{"formula": "Si–Al–O glass (24.3 at.% Si, 10.9 at.% Al and 64.9 at.% O)", "xc": "ML-r2SCAN+rVV10", "remark": "a learned potential made the glass", "Young's modulus [GPa]": 77}
{"formula": "ZnSe9 glass", "xc": "ML-r2SCAN+rVV10", "remark": "a learned potential made the glass", "Young's modulus [GPa]": 14}